Estimates, from a fitted model

compound | ML-estimated Debye temperature [K]
Ru4CsSi12 = 512
NbSi2Ir2 = 297
Zn0.08Mg2.92Sb2 = 228
LaSr0.74Ba0.26NiO4 = 384
Gd3Cu4Si5.88Ge0.12 = 399
Gd0.3Y0.7PtAg (P-62m) = 204
Rh0.99Co0.01Si = 470
OsInY = 247